According to ML-r2SCAN+U and HSE06, MgMnO2F2 (P2/c) has a total (electronic + ionic) dielectric constant of 9.1.
According to ML-r²SCAN, amorphous Ta0.32Te0.35S0.33 (remark: a learned potential made the glass) has a static k value of 19.2.
According to ML-HSE, Y3Zr3AuBi2 (P-62m) has a predicted E_g of 0.00 eV.
According to ML-r²SCAN, a SrMg(210) slab (Pm-3m) has a surface formation energy of 0.58 J/m².